Surrogate-model predictions

{"formula": "TaB2(10-11) [P6/mmm]/RbHoSe2(10-14) [R-3m] interface", "xc": "estimated r2SCAN+rVV10", "remark": "this method failed a lab check: work of separation", "work of separation W_sep [J/m2]": 0.85}
{"formula": "Pnma TiB(101) on R-3m Bi(0001)", "xc": "estimated r2SCAN+rVV10", "work of separation W_sep [J/m2]": 2.23}
{"formula": "Pd(100) [Fm-3m]/ZnCl2(100) [Pna2_1] interface", "xc": "estimated r2SCAN+rVV10", "remark": "this method failed a lab check: work of separation", "work of separation W_sep [J/m2]": 1.11}
{"formula": "ScAl3(110) [Pm-3m]/Rb2O(111) [Fm-3m] interface", "xc": "estimated r2SCAN+rVV10", "remark": "this method failed a lab check: work of separation", "work of separation W_sep [J/m2]": 1.07}
{"formula": "Bi2O3(10-1) [P2_1/c]/NaCl(100) [Fm-3m] interface", "xc": "estimated r2SCAN+rVV10", "work of separation W_sep [J/m2]": 0.27}
{"formula": "SnTe(110) [Fm-3m]/La2Hf2O7(110) [Fd-3m] interface", "xc": "estimated r2SCAN+rVV10", "work of separation W_sep [J/m2]": 0.48}
{"formula": "Cmcm ZrSi2(010) on F-43m AlSb(110)", "xc": "estimated r2SCAN+rVV10", "remark": "this method failed a lab check: work of separation", "work of separation W_sep [J/m2]": 1.8}
{"formula": "ZrW2(100) [Fd-3m]/Pd3Te2(010) [Cmcm] interface", "xc": "estimated r2SCAN+rVV10", "work of separation W_sep [J/m2]": 3.93}
{"formula": "Pd3Te2(010) [Cmcm]/Rh2P(110) [Fm-3m] interface", "xc": "estimated r2SCAN+rVV10", "work of separation W_sep [J/m2]": 2.28}
{"formula": "I4/mcm CuAl2(211) on P-31m SrSb2O6(10-11)", "xc": "estimated r2SCAN+rVV10", "remark": "this method failed a lab check: work of separation", "work of separation W_sep [J/m2]": 2.06}
{"formula": "P6/mmm VB2(10-12) on Pnma AlO2H(100)", "xc": "estimated r2SCAN+rVV10", "remark": "this method failed a lab check: work of separation", "work of separation W_sep [J/m2]": 0.84}
{"formula": "MgPd(110) [Pm-3m]/ZrGe2(010) [Cmcm] interface", "xc": "estimated r2SCAN+rVV10", "work of separation W_sep [J/m2]": 2.47}
{"formula": "Ru5Si3(010) [Pbam]/MoN(10-11) [P6_3mc] interface", "xc": "estimated r2SCAN+rVV10", "work of separation W_sep [J/m2]": 3.54}
{"formula": "TiN(100) [Fm-3m]/HfTe3(001) [P2_1/m] interface", "xc": "estimated r2SCAN+rVV10", "work of separation W_sep [J/m2]": 1.16}
{"formula": "I41/amd MoB(001) on R3c ZnSnO3(11-20)", "xc": "estimated r2SCAN+rVV10", "remark": "this method failed a lab check: work of separation", "work of separation W_sep [J/m2]": 1.88}
{"formula": "Fm-3m TiN(100) on P-3m1 SrMg2As2(10-11)", "xc": "estimated r2SCAN+rVV10", "remark": "this method failed a lab check: work of separation", "work of separation W_sep [J/m2]": 0.72}
{"formula": "CuAl2(110) [I4/mcm]/NbC(100) [Fm-3m] interface", "xc": "estimated r2SCAN+rVV10", "work of separation W_sep [J/m2]": 1.69}
{"formula": "P4132 Nb3Al2C(110) on Pm-3n Mo3Ge(110)", "xc": "estimated r2SCAN+rVV10", "work of separation W_sep [J/m2]": 5.1}
{"formula": "MoP2(111) [Cmc2_1]/CoSi2(111) [Fm-3m] interface", "xc": "estimated r2SCAN+rVV10", "work of separation W_sep [J/m2]": 2.28}
{"formula": "Fm-3m ThN(100) on Pca21 ZrO2(100)", "xc": "estimated r2SCAN+rVV10", "remark": "this method failed a lab check: work of separation", "work of separation W_sep [J/m2]": 2.49}
{"formula": "MgAu(110) [Pm-3m]/HfRu(100) [Pm-3m] interface", "xc": "estimated r2SCAN+rVV10", "work of separation W_sep [J/m2]": 3.03}
{"formula": "Pd(111)/Si-terminated Mo3Si(110) (A15 structure) interface", "xc": "estimated r2SCAN+rVV10", "remark": "this method has passed no lab check, and failed one on pairs that react", "work of separation W_sep [J/m2]": 4.47}
{"formula": "CoSi2(111) [Fm-3m]/ZnSb(001) [Pbca] interface", "xc": "estimated r2SCAN+rVV10", "remark": "this method failed a lab check: work of separation", "work of separation W_sep [J/m2]": 1.48}
{"formula": "TbZn(100) [Pm-3m]/LuS(100) [Fm-3m] interface", "xc": "estimated r2SCAN+rVV10", "work of separation W_sep [J/m2]": 1.78}